Task: estimate the ML-DFT (r2SCAN) result for In2Ni3Ga2 (R-3m).
Answer: predicted electronic band gap 0.00 eV

Q: What does ML-r2SCAN+U+rVV10 give for the (101) surface of BaSr23Ni24O72 (Cm)?
A: The VBM depth below vacuum is 4.83 eV.

Q: What does ML-DFT (r2SCAN) give for Rh$_2$ReTi$_3$ (0001) (P$\bar{3}$m1)?
A: The surface energy is 2.55 J m-2.

Q: What does ML-DFT (r2SCAN) give for ScZrB4 (Immm)?
A: The B$_0$ is 223 GPa.

Task: estimate the ML-DFT (r2SCAN) result for amorphous Al55Sb36Nb9 oxynitride with 24% N (remark: a learned potential made the glass).
Answer: ΔE$_{form}$ -2.12 eV per atom

Q: What does ML-DFT (r2SCAN) give for a W/AlGaSb$_2$(110) Schottky junction?
A: The interfacial energy γ is 1.66 J m-2.

Q: What does ML-hybrid DFT (HSE06) give for Mg$_4$Ga$_3$Os(HVO$_4$)$_4$(VO$_4$)$_4$·8H$_2$O (P1)?
A: The predicted electronic band gap is 2.16 eV.

Task: estimate the ML-DFT (r2SCAN) result for GdVCu$_2$Si$_2$Au$_{10}$ (P$\bar{3}$m1).
Answer: B$_0$ 129 GPa

Q: What does ML-DFT (r2SCAN) give for amorphous Al92Ta8 oxynitride with 18% N (remark: a learned potential made the glass)?
A: The ΔE$_{form}$ is -2.70 eV per atom.

Task: estimate the ML-r2SCAN+rVV10 result for amorphous silicon boron oxynitride (B/(Si+B) = 0.22, N/(N+O) = 0.5) (remark: a learned potential made the glass).
Answer: per-atom formation energy -1.84 eV per atom

Q: What does ML-DFT (r2SCAN) give for Pu4HfSe5O5 (C2)?
A: The effective mass of a hole (m*$_h$) is 2.08 m0.

Q: What does ML-r2SCAN+D3 give for amorphous Ge$_{0.22}$Si$_{0.35}$Se$_{0.43}$ (remark: a learned potential made the glass)?
A: The predicted E$_g$ (without band tails) is 1.59 eV.